Surrogate-model predictions

monoclinic HfO2 [P21/c], Nb on Hf's site next to Ti on Hf's site / ML-predicted HSE06 (remark: shallow levels aren't counted) / E(0/+) - E_VBM 3.48 eV